crystal & method & remark & result \\
\hline
junction between Ba$_{0.5}$Pb$_{0.5}$HfO$_{3}$ and La$_{0.5}$Bi$_{0.5}$InO$_{3}$ on a (001) PbSnO$_{3}$ substrate & an ML model of a dielectric-dependent hybrid + spin-orbit coupling & this method failed a lab check & valence band lineup (Ba$_{0.5}$Pb$_{0.5}$HfO$_{3}$ measured from La$_{0.5}$Bi$_{0.5}$InO$_{3}$) -0.2 eV \\
BaTiO3/K0.5Ag0.5Ta0.5Nb0.5O3 on YInO3(001) & an ML model of a dielectric-dependent hybrid + spin-orbit coupling & this method failed a lab check & valence band lineup (BaTiO$_{3}$ measured from K$_{0.5}$Ag$_{0.5}$Ta$_{0.5}$Nb$_{0.5}$O$_{3}$) 0.0 eV \\
junction between LaScO$_{3}$ and BaZr$_{0.75}$Sn$_{0.25}$O$_{3}$ on a (001) YInO$_{3}$ substrate & an ML model of a dielectric-dependent hybrid + spin-orbit coupling & this method failed a lab check & valence band lineup (LaScO$_{3}$ measured from BaZr$_{0.75}$Sn$_{0.25}$O$_{3}$) 0.5 eV \\
junction between PbTiO$_{3}$ and LaScO$_{3}$ on a (001) SrZrO$_{3}$ substrate & an ML model of a dielectric-dependent hybrid + spin-orbit coupling & this method failed a lab check & valence band lineup (PbTiO$_{3}$ measured from LaScO$_{3}$) 1.1 eV \\
junction between KNbO$_{3}$ and Ba$_{0.5}$Sr$_{0.5}$Zr$_{0.25}$Sn$_{0.75}$O$_{3}$ on a (001) KNbO$_{3}$ substrate & an ML model of a dielectric-dependent hybrid + spin-orbit coupling & this method failed a lab check & valence band lineup (KNbO$_{3}$ measured from Ba$_{0.5}$Sr$_{0.5}$Zr$_{0.25}$Sn$_{0.75}$O$_{3}$) 0.6 eV \\
BiGaO3/PbSn0.25Ti0.75O3 on SrTiO3(001) & an ML model of a dielectric-dependent hybrid + spin-orbit coupling & this method failed a lab check & valence band lineup (BiGaO$_{3}$ measured from PbSn$_{0.25}$Ti$_{0.75}$O$_{3}$) -0.1 eV \\
junction between Ba$_{0.5}$Pb$_{0.5}$Sn$_{0.75}$Ti$_{0.25}$O$_{3}$ and Sr$_{0.5}$Pb$_{0.5}$Zr$_{0.25}$Ti$_{0.75}$O$_{3}$ on a (001) BaSnO$_{3}$ substrate & an ML model of a dielectric-dependent hybrid + spin-orbit coupling & this method failed a lab check & valence band lineup (Ba$_{0.5}$Pb$_{0.5}$Sn$_{0.75}$Ti$_{0.25}$O$_{3}$ measured from Sr$_{0.5}$Pb$_{0.5}$Zr$_{0.25}$Ti$_{0.75}$O$_{3}$) -0.5 eV \\
junction between LaLuO$_{3}$ and PbSnO$_{3}$ on a (001) LaScO$_{3}$ substrate & an ML model of a dielectric-dependent hybrid + spin-orbit coupling & this method failed a lab check & valence band lineup (LaLuO$_{3}$ measured from PbSnO$_{3}$) -0.1 eV \\
β-Al0.5Ga1.5O3/β-Sc2O3 on β-Al0.5In0.25Ga1.25O3(001) & an ML model of a dielectric-dependent hybrid + spin-orbit coupling & this method failed a lab check & valence band lineup (β-Al$_{0.5}$Ga$_{1.5}$O$_{3}$ measured from β-Sc$_{2}$O$_{3}$) 0.1 eV \\
junction between PbTi$_{0.25}$Ge$_{0.75}$O$_{3}$ and PbHf$_{0.25}$Ge$_{0.75}$O$_{3}$ on a (001) AgTaO$_{3}$ substrate & an ML model of a dielectric-dependent hybrid + spin-orbit coupling & this method failed a lab check & valence band lineup (PbTi$_{0.25}$Ge$_{0.75}$O$_{3}$ measured from PbHf$_{0.25}$Ge$_{0.75}$O$_{3}$) 0.1 eV \\
junction between BaTiO$_{3}$ and Ba$_{0.5}$Ca$_{0.5}$Sn$_{0.25}$Ge$_{0.75}$O$_{3}$ on a (001) NaTaO$_{3}$ substrate & an ML model of a dielectric-dependent hybrid + spin-orbit coupling & this method failed a lab check & valence band lineup (BaTiO$_{3}$ measured from Ba$_{0.5}$Ca$_{0.5}$Sn$_{0.25}$Ge$_{0.75}$O$_{3}$) 0.6 eV \\
K0.5Na0.5TaO3/Sr0.5Ca0.5ZrO3 on Ba0.5Pb0.5Hf0.75Sn0.25O3(001) & an ML model of a dielectric-dependent hybrid + spin-orbit coupling & this method failed a lab check & valence band lineup (K$_{0.5}$Na$_{0.5}$TaO$_{3}$ measured from Sr$_{0.5}$Ca$_{0.5}$ZrO$_{3}$) 0.6 eV \\
LaAl0.5Ga0.5O3/Ba0.5Ca0.5SnO3 on K0.5Ag0.5TaO3(001) & an ML model of a dielectric-dependent hybrid + spin-orbit coupling & this method failed a lab check & valence band lineup (LaAl$_{0.5}$Ga$_{0.5}$O$_{3}$ measured from Ba$_{0.5}$Ca$_{0.5}$SnO$_{3}$) 0.8 eV \\
YScO3/PbTiO3 on PbSnO3(001) & an ML model of a dielectric-dependent hybrid + spin-orbit coupling & this method failed a lab check & valence band lineup (YScO$_{3}$ measured from PbTiO$_{3}$) -1.1 eV \\
junction between Ba$_{0.5}$Pb$_{0.5}$TiO$_{3}$ and NaTaO$_{3}$ on a (001) PrScO$_{3}$ substrate & an ML model of a dielectric-dependent hybrid + spin-orbit coupling & this method failed a lab check & valence band lineup (Ba$_{0.5}$Pb$_{0.5}$TiO$_{3}$ measured from NaTaO$_{3}$) 0.9 eV \\
β-Al1.5In0.5O3/β-Al0.25In0.25Ga1.5O3 on β-Al1.25Ga0.75O3(010) & an ML model of a dielectric-dependent hybrid + spin-orbit coupling & this method failed a lab check & valence band lineup (β-Al$_{1.5}$In$_{0.5}$O$_{3}$ measured from β-Al$_{0.25}$In$_{0.25}$Ga$_{1.5}$O$_{3}$) -0.2 eV \\
junction between YInO$_{3}$ and LaAl$_{0.75}$In$_{0.25}$O$_{3}$ on a (001) GdScO$_{3}$ substrate & an ML model of a dielectric-dependent hybrid + spin-orbit coupling & this method failed a lab check & valence band lineup (YInO$_{3}$ measured from LaAl$_{0.75}$In$_{0.25}$O$_{3}$) 0.2 eV \\
junction between β-Al$_{0.5}$In$_{0.5}$GaO$_{3}$ and β-Al$_{0.5}$In$_{0.25}$Ga$_{1.25}$O$_{3}$ on a (010) β-Al$_{0.25}$Ga$_{1.75}$O$_{3}$ substrate & an ML model of a dielectric-dependent hybrid + spin-orbit coupling & this method failed a lab check & valence band lineup (β-Al$_{0.5}$In$_{0.5}$GaO$_{3}$ measured from β-Al$_{0.5}$In$_{0.25}$Ga$_{1.25}$O$_{3}$) 0.1 eV \\
junction between β-Al$_{0.75}$In$_{0.25}$GaO$_{3}$ and β-(Al$_{0.25}$Ga$_{0.75}$)$_{2}$O$_{3}$ on a (010) β-Ga$_{2}$O$_{3}$ substrate & an ML model of a dielectric-dependent hybrid + spin-orbit coupling & this method failed a lab check & valence band lineup (β-Al$_{0.75}$In$_{0.25}$GaO$_{3}$ measured from β-Al$_{0.5}$Ga$_{1.5}$O$_{3}$) -0.1 eV \\
junction between β-(Al$_{0.375}$Ga$_{0.625}$)$_{2}$O$_{3}$ and β-(Al$_{0.625}$Ga$_{0.375}$)$_{2}$O$_{3}$ on a (010) β-In$_{0.25}$Ga$_{1.75}$O$_{3}$ substrate & an ML model of a dielectric-dependent hybrid + spin-orbit coupling & this method failed a lab check & valence band lineup (β-Al$_{0.75}$Ga$_{1.25}$O$_{3}$ measured from β-Al$_{1.25}$Ga$_{0.75}$O$_{3}$) 0.1 eV \\
junction between β-Ga$_{2}$O$_{3}$ and β-(Al$_{0.625}$Ga$_{0.375}$)$_{2}$O$_{3}$ on a (−201) β-Al$_{0.75}$Ga$_{1.25}$O$_{3}$ substrate & an ML model of a dielectric-dependent hybrid + spin-orbit coupling & this method failed a lab check & valence band lineup (β-Ga$_{2}$O$_{3}$ measured from β-Al$_{1.25}$Ga$_{0.75}$O$_{3}$) 0.3 eV \\
LaInO3/Ba0.5Sr0.5ZrO3 on BaSnO3(001) & an ML model of a dielectric-dependent hybrid + spin-orbit coupling & this method failed a lab check & valence band lineup (LaInO$_{3}$ measured from Ba$_{0.5}$Sr$_{0.5}$ZrO$_{3}$) 0.6 eV \\
Sr0.5Pb0.5ZrO3/KTaO3 on PrScO3(001) & an ML model of a dielectric-dependent hybrid + spin-orbit coupling & this method failed a lab check & valence band lineup (Sr$_{0.5}$Pb$_{0.5}$ZrO$_{3}$ measured from KTaO$_{3}$) 1.0 eV \\
junction between Ca$_{0.5}$Pb$_{0.5}$Zr$_{0.5}$Ge$_{0.5}$O$_{3}$ and SrHf$_{0.5}$Ti$_{0.5}$O$_{3}$ on a (001) BaTiO$_{3}$ substrate & an ML model of a dielectric-dependent hybrid + spin-orbit coupling & this method failed a lab check & valence band lineup (Ca$_{0.5}$Pb$_{0.5}$Zr$_{0.5}$Ge$_{0.5}$O$_{3}$ measured from SrHf$_{0.5}$Ti$_{0.5}$O$_{3}$) 1.2 eV \\